Surrogate-model predictions

formula & functional & remark & result \\
\hline
Cmc2$_1$ Ge$_2$ON$_2$(110) covered by Pna2$_1$ CdP$_2$(100) & surrogate r²SCAN+rVV10 & - & interface separation energy 1.63 J m-2 \\
P2$_1$/c MoO$_2$(010) covered by Fm-3m Pt(100) & surrogate r²SCAN+rVV10 & - & interface separation energy 1.87 J m-2 \\
Imma BaAg$_2$(011) covered by Im-3m Ta(111) & surrogate r²SCAN+rVV10 & - & interface separation energy 1.89 J m-2 \\
Co(0001)–Ta-terminated Ta$_2$AlC(0001) interface & surrogate r²SCAN+rVV10 & this method has passed no lab check, and failed one on pairs that react & work of interfacial separation per unit area 5.2 J m-2 \\
Al(001) on BaO(001) (rock salt structure) & surrogate r²SCAN+rVV10 & this method failed a lab check: a work of adhesion's change between two substrates & work of interfacial separation per unit area 1.07 J m-2 \\
C222$_1$ BaNb$_2$O$_6$(001) covered by P2$_1$/m ZrTe$_3$(001) & surrogate r²SCAN+rVV10 & this method failed a lab check: work of separation & interface separation energy 0.38 J m-2 \\
P6$_3$/mmc Li$_3$As(10-10) covered by Cmcm YGe(010) & surrogate r²SCAN+rVV10 & this method failed a lab check: work of separation & interface separation energy 0.98 J m-2 \\
P63/mmc Zr2InN(10-10) on P-3m1 Ag2F(01-11) & surrogate r²SCAN+rVV10 & - & interface separation energy 2.09 J m-2 \\
P-3m1 NiTe2(0001) on Cmcm NiB(010) & surrogate r²SCAN+rVV10 & - & interface separation energy 1.27 J m-2 \\
P6/mmm HfB$_2$(10-11) covered by P4$_2$/mnm IrO$_2$(101) & surrogate r²SCAN+rVV10 & - & interface separation energy 3.9 J m-2 \\
Im-3m Ta(110) covered by P6$_3$/mmc MnSb(10-10) & surrogate r²SCAN+rVV10 & - & interface separation energy 2.88 J m-2 \\
P42/mnm MoO2(100) on Pnma HfSi(001) & surrogate r²SCAN+rVV10 & - & interface separation energy 1.76 J m-2 \\
Ru(0001) on TaN-ended Ta2N(−12−11) (ε-Fe2N structure) & surrogate r²SCAN+rVV10 & this method has passed no lab check, and failed one on pairs that react & work of interfacial separation per unit area 5.04 J m-2 \\
Fm-3m KF(100) covered by P6$_3$/mmc Ru(10-10) & surrogate r²SCAN+rVV10 & this method failed a lab check: work of separation & interface separation energy 0.52 J m-2 \\
P4/nmm LaOF(100) covered by P6$_3$/mcm Sc$_5$Ge$_3$(10-10) & surrogate r²SCAN+rVV10 & this method failed a lab check: work of separation & interface separation energy 1.57 J m-2 \\
Fm-3m NaF(100) covered by Fm-3m BaS(100) & surrogate r²SCAN+rVV10 & - & interface separation energy 0.39 J m-2 \\
C2/m Nb$_2$Se(100) covered by Pm-3m LaSn$_3$(110) & surrogate r²SCAN+rVV10 & - & interface separation energy 1.46 J m-2 \\
Hf(0001)–RuO$_2$(110) interface & surrogate r²SCAN+rVV10 & this method has passed no lab check, and failed one on pairs that react & work of interfacial separation per unit area 5.72 J m-2 \\
Fm-3m NaI(100) covered by Pa-3 PdSb$_2$(110) & surrogate r²SCAN+rVV10 & this method failed a lab check: work of separation & interface separation energy 0.37 J m-2 \\
Cmcm TaB(111) covered by P-6m2 WN(10-10) & surrogate r²SCAN+rVV10 & - & interface separation energy 3 J m-2 \\
Fd-3m Si(111) covered by P6/mmm NdGa$_2$(0001) & surrogate r²SCAN+rVV10 & this method failed a lab check: work of separation & interface separation energy 2.81 J m-2 \\
Ca(001)–MgAl$_2$O$_4$(001) interface & surrogate r²SCAN+rVV10 & this method failed a lab check: a work of adhesion's change between two substrates & work of interfacial separation per unit area 0.6 J m-2 \\
Pa-3 PtP$_2$(100) covered by P6/mmm YSi$_2$(11-20) & surrogate r²SCAN+rVV10 & this method failed a lab check: work of separation & interface separation energy 1.64 J m-2 \\
P6$_3$/mmc Ti$_2$AlN(0001) covered by Im-3m Ta(110) & surrogate r²SCAN+rVV10 & - & interface separation energy 5.18 J m-2 \\